Properties predicted by machine learning for possibly hypothetical materials

compound; space group; case; method; remark; result
HgxZn1−xSe (x = 0.125)/AlxGa1−xAs (x = 0.5625) heterostructure, strained to GaAs (001); -; -; ML-HSE06 with spin–orbit coupling; this method failed a lab check; VBO (first layer − the second layer) -0.4 eV
Pm-3m Ba3SnO(100)/Cmcm Sr2Ta2O7(010) interface; -; -; ML-r2SCAN+rVV10 with HSE06 band edges; this method failed a lab check; n-SBH 0.1 eV
K2Re3Se6; C2/c; -; ML-r2SCAN and r2SCAN+rVV10; -; static relative permittivity 11
InAs/InAs0.8125P0.1875 on InP(001); -; -; ML-HSE06 with spin–orbit coupling; this method failed a lab check; VBO (first layer − the second layer) 0.1 eV
Mg2TaN3; C2/m; point defect Li_Mg; ML-r2SCAN with HSE06 band edges; further charges may be stable; (1-/0) CTL above the VBM 0.0 eV
Pt2Ag; P-3m1; -; ML-r2SCAN meta-GGA; -; estimated bandgap 0.0 eV
Sr4Cu3Al; Pmm2; -; ML-r2SCAN meta-GGA; -; estimated bandgap 0.0 eV
Fr2Rb2NaTl6Br11; Pnma; -; ML-r2SCAN+rVV10; without LO-TO splitting; highest Γ-point phonon frequency 151 cm-1